Estimates for ideal, clean interfaces

Within estimated r²SCAN+rVV10, TaN(10-10) [P-6m2]/PbZrO3(001) (remark: this method failed a lab check: work of separation) is found to have a work of separation per unit area of 1.81 J/m2.
Within estimated r²SCAN+rVV10, Zn(0001) on a rock salt-type ZrN(001) substrate (remark: this method has passed no lab check, and failed one on pairs that react) is found to have an interface separation energy of 1.7 J/m2.
Within estimated r²SCAN+rVV10, SrO(100)/SrSnO3(010) is found to have a work of separation per unit area of 1.15 J/m2.
Within estimated r²SCAN+rVV10, cubic TaN(100)/FeRh(111) is found to have a work of separation per unit area of 2.5 J/m2.
Within estimated r²SCAN+rVV10, SiO2(001) [I-42d]/PtS(001) is found to have a work of separation per unit area of 1.25 J/m2.
Cr(100)/Ta3AlC2(0001) was studied in estimated r²SCAN+rVV10, where its work of separation per unit area equals 3.76 J/m2.
Pm-3m LaPd3(100) on I4/mcm CuAl2(211) was studied in estimated r²SCAN+rVV10, where its work of separation per unit area equals 3.75 J/m2.
Within estimated r²SCAN+rVV10, BaS3(101)/YF3(101) is found to have a work of separation per unit area of 0.68 J/m2.
P63/mmc Ti(0001) on P41212 TeO2(110) was studied in estimated r²SCAN+rVV10 (remark: this method failed a lab check: work of separation), where its work of separation per unit area equals 6.09 J/m2.
F-43m LiAlSi(110) on Pn-3m Cu2O(110) was studied in estimated r²SCAN+rVV10, where its work of separation per unit area equals 2.07 J/m2.
Ir(001) on a Ca-terminated orthorhombic perovskite-type CaZrO3(010) substrate was studied in estimated r²SCAN+rVV10 (remark: this method failed a lab check: a work of adhesion's change between two substrates), where its interface separation energy equals 1.49 J/m2.
Within estimated r²SCAN+rVV10, CuInTe2(110)/hexagonal CdSe(11-20) is found to have a work of separation per unit area of 0.26 J/m2.